{"formula": "(311)-oriented Ba₄Sc₂RuRh₂ surface", "sg": "Fm3̄m", "xc": "ML-r²SCAN", "E_vac − E_F [eV]": 2.23}
{"formula": "LiLaBi₂", "sg": "P4/nmm", "xc": "ML-r²SCAN", "ħω_p [eV]": 3.98}
{"formula": "calcium stannate/PbHf₀.₅Ge₀.₅O₃ heterostructure, pseudomorphic on CaTiO₃(001)", "xc": "an ML model of a dielectric-dependent hybrid + SOC", "remark": "this method failed a lab check", "valence band offset (CaSnO₃ relative to PbHf₀.₅Ge₀.₅O₃) [eV]": -1.67}
{"formula": "La₉Mo₄Rh₃O₂₄", "sg": "C222₁", "xc": "ML-r2SCAN+U and HSE06", "ε_∞": 5.66}
{"formula": "Ca₆GaN₅", "sg": "P6₃/mcm", "case": "Si on the Ga site", "xc": "ML-r2SCAN with HSE06 band edges", "remark": "further charges may be stable", "(0/+) donor level above the valence band [eV]": 1.61}
{"formula": "germanium telluride (100) (Fm3̄m)/scandium arsenide (110) (F4̄3m) junction", "xc": "ML-r2SCAN+rVV10", "remark": "this method failed a lab check", "work of separation per unit area [J/m^2]": 0.85}
{"formula": "indium(101) on top of strontium orthotitanate (001)", "xc": "ML-r2SCAN+rVV10 with HSE06 band edges", "n-type Schottky barrier height [eV]": 0.29}
{"formula": "amorphous Hf36Zr28Ta18Al18 oxide", "xc": "ML-r2SCAN+rVV10", "remark": "a learned potential made the glass", "elastic modulus [GPa]": 136}
{"formula": "Zr impurity in Pt at T = 650 K", "xc": "ML-r²SCAN", "GB segregation free energy [eV]": -0.17}
{"formula": "crystalline Mo₃Zr gate on a-ZrO₂, with 7 O/nm² at the interface", "xc": "ML-r²SCAN", "remark": "a learned potential made the glass", "unrelaxed W_sep [J/m^2]": 3.25}
{"formula": "LaLuO₃", "sg": "Pnma", "case": "Lu-on-La antisite", "xc": "ML-r2SCAN with HSE06 band edges", "remark": "further charges may be stable", "(0/+) donor level above the valence band [eV]": 0.62}
{"formula": "C₁₃H₁₁GeF₂NO₅", "sg": "P2₁", "xc": "ML-r2SCAN+rVV10", "effective hole mass [m_e]": 9.7}
{"formula": "SiGe (Ge fraction 0.90625)/InGaP (In fraction 0.8125) heterostructure, pseudomorphic on InP(001)", "xc": "ML-HSE06 + SOC", "remark": "this method failed a lab check", "conduction band offset (In₀.₈₁₂₅Ga₀.₁₈₇₅P relative to Si₀.₀₉₃₇₅Ge₀.₉₀₆₂₅) [eV]": 0.20}
{"formula": "TaMn2NbPd2O12", "sg": "Pc", "xc": "ML-r2SCAN+U", "enthalpy of formation [eV/atom]": -1.92}
{"formula": "a-Co₀.₅₄B₀.₃₆Ni₀.₁", "xc": "ML-r²SCAN", "remark": "a learned potential made the glass; the modulus is about 15% above a fully relaxed glass's", "elastic modulus [GPa]": 205}
{"formula": "(112)-oriented Sc₂PdGa surface", "sg": "Pmma", "xc": "an ML model of the study of adsorption in HSE06+D4 (starting from r2SCAN's structures)", "E_ads(H) from HSE06+D4 [eV]": -1.05}